Within ML-r²SCAN, Rb2LiAl3F12 (R-3m, #166) is found to have a hole eff. mass (c direction) of 16.5 m_0. C12H8AgN3O3S (P-1, #2) was studied in ML-r2SCAN+rVV10, where its hole eff. mass (c direction) equals 3.9 m_0. Al2IrO4F2 (Pnma) was studied in ML-r²SCAN, where its hole eff. mass (c direction) equals 5.3 m_0. ordered Rb2Li2ZrTe0.5Se4.5 (P-1, #2) was studied in ML-r2SCAN+rVV10, where its hole eff. mass (c direction) equals 2.43 m_0. TlUH2Cl8 (C2/m, #12) was studied in ML-r2SCAN+rVV10, where its hole eff. mass (c direction) equals 14.7 m_0. RbCu2TaS4 (C2/c, #15) was studied in ML-r²SCAN, where its hole eff. mass (c direction) equals 3.4 m_0. Within ML-r2SCAN+rVV10, Li2HfO3 (Cmme) is found to have a hole eff. mass (c direction) of 1.71 m_0. Rb2PdF4 (P4/mmm) was studied in ML-r²SCAN, where its hole eff. mass (c direction) equals 11.1 m_0. NiMg14ZnO16 (P4/mmm, #123) was studied in ML-r²SCAN, where its hole eff. mass (c direction) equals 2.86 m_0. Within ML-r2SCAN+rVV10, C7H6ClNO3S (P21/c) is found to have a hole eff. mass (c direction) of 4.9 m_0. Ho2Te3 (Pnma) was studied in ML-r²SCAN, where its hole eff. mass (c direction) equals 0.42 m_0. Na2SrInF7 (Pnma, #62) was studied in ML-r²SCAN, where its hole eff. mass (c direction) equals 16.6 m_0. Within ML-r2SCAN+rVV10, Ba3CaSiAs4 (P42/nmc, #137) is found to have a hole eff. mass (c direction) of 1.53 m_0. BiZn2ScO6 (R3, #146) was studied in ML-r2SCAN+U, where its hole eff. mass (c direction) equals 4.1 m_0. BaPbZr2S6 (P21/m, #11) was studied in ML-r2SCAN+rVV10, where its hole eff. mass (c direction) equals 1.36 m_0. Within ML-r²SCAN, CsSr4(BO3)3 (P2/c, #13) is found to have a hole eff. mass (c direction) of 6.3 m_0. Within ML-r²SCAN, KSiB3O7 (Pna21, #33) is found to have a hole eff. mass (c direction) of 9.9 m_0. KLa4Cd2FeO10 (Cmcm, #63) was studied in ML-r²SCAN, where its hole eff. mass (c direction) equals 3.7 m_0. Within ML-r²SCAN, TlSr2IO6 (R3) is found to have a hole eff. mass (c direction) of 2.48 m_0. Within ML-r2SCAN+rVV10, MoAlI4 (I-4, #82) is found to have a hole eff. mass (c direction) of 3.6 m_0. ZnSiTeO6 (P-31c, #163) was studied in ML-r²SCAN, where its hole eff. mass (c direction) equals 1.84 m_0. LaYMgO4 (P4122) was studied in ML-r²SCAN, where its hole eff. mass (c direction) equals 3.2 m_0. Li2WSe4 (I-42m, #121) was studied in ML-r2SCAN+rVV10, where its hole eff. mass (c direction) equals 1.55 m_0. Within ML-r2SCAN+rVV10, BaMgBiH (P3m1, #156) is found to have a hole eff. mass (c direction) of 2.23 m_0.